Task: estimate the ML-r²SCAN+rVV10 result for amorphous Ge87Ti13 oxynitride with 39% N (remark: a learned potential made the glass).
Answer: Young modulus 92 GPa

Task: estimate the ML-r²SCAN+U result for LiCrF4 [P2_1/c, #14].
Answer: conduction-band effective mass 3.0 m_0

Q: What does ML-DFT (r2SCAN) give for AlV5ZnW [Cmmm, #65]?
A: The B0 is 159 GPa.

Task: estimate the ML-DFT (r2SCAN) result for Zr3Pd3Pt8 [C2/m, #12].
Answer: plasma frequency 3.09 eV

Task: estimate the ML-r²SCAN+rVV10 result for cubic LaB6 (111)/tetragonal Ca4As2O (001) (remark: this method failed a lab check).
Answer: W_sep 0.82 J/m^2

Task: estimate the ML-DFT (r2SCAN) result for the (100) surface of BiAu2Si2 [I4/mmm, #139].
Answer: surface energy per unit area 0.57 J/m^2

Q: What does ML-PBEsol+U give for Sc2SnVSe6 [R3]?
A: The electronic contribution to the dielectric constant is 13.6.

Task: estimate the ML-DFT (r2SCAN) result for AgCu2SiS4 [I-42m, #121].
Answer: plasma frequency 2.05 eV

Task: estimate the ML-DFT (r2SCAN) result for the (011) surface of ScMn6Ge6 [Immm, #71].
Answer: work function 4.51 eV

Q: What does ML-HSE06 + spin-orbit coupling give for a Cd0.75Zn0.25Te/InSb heterostructure grown on In0.625Al0.375Sb(001) (remark: this method failed a lab check)?
A: The CBO (second layer relative to the first layer) is -0.49 eV.

Q: What does ML-DFT (PBEsol) give for SbPt8 [I4/mmm, #139]?
A: The electron-phonon resistivity at 300 K is 20.5 μΩ cm.

Task: estimate the ML-r²SCAN+rVV10 with HSE06 band edges result for AlF3 (10−10) covered by Pb (111).
Answer: n-type barrier height 1.60 eV

Task: estimate the ML-DFT (r2SCAN) result for selenium dissolved at low concentration in Ge [I4_1/amd, #141].
Answer: E_sol relative to the pure solute element 0.21 eV

Q: What does ML-r²SCAN+rVV10 give for 35.1Al2O3·47.3CaO·17.6P2O5 glass (remark: a learned potential made the glass)?
A: The per-atom formation energy is -3.15 eV/atom.

Q: What does ML-DFT (r2SCAN) give for Zr16GeIr16Au7 [I4/mmm, #139]?
A: The E_form is -0.87 eV/atom.

Q: What does ML-HSE06 + spin-orbit coupling give for an AlSb/MgTe0.25Se0.75 heterostructure grown on InP(001) (remark: this method failed a lab check)?
A: The CBO (second layer relative to the first layer) is -0.07 eV.